Estimates from a network trained on simulations for real and hypothetical materials (not first-principles results)

formula	method	interface energy [J/m²]
Cu2Sb/Cd2SeTe(110) contact	ML-r²SCAN	0.52
V2Ga5/AlGaN2(0001) contact	ML-r²SCAN	1.44